Values estimated by a neural network:

tetragonal Ti5Te4(110) on cubic BaZrO3(100) / ML-r2SCAN+rVV10 (remark: this method failed a lab check) / work of separation per unit area 0.89 J/m^2
PtO2 (space group P-3m1, No. 164), chlorine dopant on an oxygen site / an ML model of the study of a defect (r2SCAN+rVV10, against HSE06's band edges) (remark: further charges may be stable) / defect formation enthalpy at mid-gap EF under the growth conditions most favourable to the defect 2.73 eV
CaY5Mg4 (space group P4/mmm, No. 123) / ML-r²SCAN / predicted energy gap 0.00 eV
amorphous Si–As–Sb–S (27 at.% Si, 40 at.% As, 6 at.% Sb and 27 at.% S) / ML-r2SCAN+D3 (remark: a learned potential made the glass) / formation energy -0.15 eV/atom
La2CuAl2 (space group P-4b2, No. 117) / ML-r²SCAN / formation enthalpy -0.32 eV/atom
amorphous Ga–Sb–Te–S (27 at.% Ga, 42 at.% Sb, 22 at.% Te and 9 at.% S) / ML-HSE06 (remark: a learned potential made the glass) / predicted energy gap excluding band tails 1.45 eV
Sr6Rh2ZnAg (space group R3, No. 146) / ML-r²SCAN / shear modulus 11.4 GPa
BiMgO2F (space group Cm, No. 8) / ML-r2SCAN+rVV10 / shear modulus 35.0 GPa